| crystal | symmetry | theory | result |
|---|---|---|---|
| Br₄Li₂Pb | C2/m | ML-r2SCAN+rVV10 shifted to the HSE06 gap | onset of direct absorption at 1 per μm 4.0 eV |
| Ni₂O₆WZn | R3 | ML-r2SCAN+U | vibrational free energy (100 K) 64 meV/atom |
| F₆K₂ScTl | C2/m | ML-r2SCAN shifted to the HSE06 gap | onset of direct absorption at 10 per μm 6.3 eV |
| AuRh₄Ta₃ | R3̄m | ML-r2SCAN meta-GGA | absorption of a small sphere in water (700 to 1350 nm) 4.1 μm²/μm³ |